Machine-learned estimates follow: all values approximate what the named method would give, and none is a calculation or measurement. Some random noise has been added.

Note that the estimated DFT-r2SCAN interface segregation energy for one Sn atom in place of a host Si atom located at the Si(111)/TiAl₂ boundary (remark: an idealized interface) is about -0.47 eV.
The estimated DFT-HSE06 functional places the binding energy (positive if they attract) (between neutral defects) for a nearest-neighbor Pt_i–Vac_Zr pair in baddeleyite (zirconium dioxide) at 9.0 eV.
The estimated DFT-r2SCAN functional places the segregation energy (negative when the best interface site is more stable than a site inside the semiconductor) for an interstitial Zn atom in the interfacial region of LaSe (relaxed from COD 1539378)/Si(111) (remark: an idealized interface) at -2.09 eV.
Method: estimated DFT-HSE06; property: association energy (neutral pair from neutral constituents, > 0 is attractive); structure: a vacancy of Te next to W on Cd's site in zinc-blende CdTe (F-43m); value: 0.47 eV.
For an interstitial Mn atom sitting between the Eu film and the SiGe(100) surface (remark: an idealized interface), estimated DFT-r2SCAN gives the segregation energy per atom (most stable interface position minus a position inside the semiconductor) as -1.77 eV.
For a barium dopant on a silicon site next to a beryllium dopant on a germanium site (BaSi–BeGe) in zinc-blende Si0.5Ge0.5 (long-range-ordered alloy), we find the estimated DFT-HSE06 binding energy (positive if they attract) (between neutral defects) to be 2.0 eV.
The table lists the estimated r2SCAN+rVV10 relaxed separation energy per unit area for an interface holding F impurities at 9.7e14 cm⁻² between W(110) and La₂SiO₅(1̄01) (X1 oxyorthosilicate type) (remark: this method failed a lab check: a work of adhesion's change between two substrates) as about 1.4 J/m².
The estimated DFT-HSE06 number for the binding energy (cost of moving the two defects far apart, all species neutral) of a defect pair in single-layer MoS₂ with a single C adatom next to Br on the S sublattice is 0.0 eV.
The binding energy (positive if they attract) (between neutral defects) that estimated DFT-HSE06 assigns to a pair made of cobalt substituting for zinc and tin substituting for zinc (CoZn–SnZn) in ZnO is 0.95 eV.
Estimated DFT-r2SCAN predicts the interface segregation energy for an extra Co atom between lattice sites located at the Si(110)/CoSi₂ (fluorite type) boundary (remark: an idealized interface) to be -1.9 eV.
Here the complex binding energy (positive = bound) for neutral pair from neutral constituents for the Li_Y-H_i associate in cubic Y2O3 (No. 206) is given by estimated DFT-HSE06 as 5.0 eV.
With the estimated r2SCAN+rVV10 functional, the work of separation for Au(111) in contact with SrF₂(111) (fluorite type) across an interface containing 6.0e14 H atoms per square centimetre (remark: this method failed a lab check: a work of adhesion's change between two substrates) works out to 0.38 J/m².
According to estimated r2SCAN+rVV10, the separation energy per unit area (after relaxation, impurity kept on the side that minimizes the energy) for Pt(111) bonded to Al₂O₃(0001) (corundum structure) with 2.6e14 atoms/cm² of B in between (remark: this method failed a lab check: a work of adhesion's change between two substrates) equals 2.13 J/m².
In the estimated DFT-HSE06 description of C on Ge's site next to Na on Ge's site in diamond-cubic Ge (Fd-3m), the binding energy (positive if they attract) (between neutral defects) is 1.2 eV.
For Te on O's site next to interstitial Mo in monoclinic HfO2 (P21/c), the pairing energy (neutral defects, energy released on pairing) at the estimated DFT-HSE06 level of theory is 0.1 eV.
The estimated DFT-r2SCAN prediction for the relaxed separation energy per unit area of a film of Be(0001) on MgF₂(101) (rutile type) with 4.9 atoms of H per square nanometre at the interface (remark: not checked against measurements) is about 0.1 J/m².
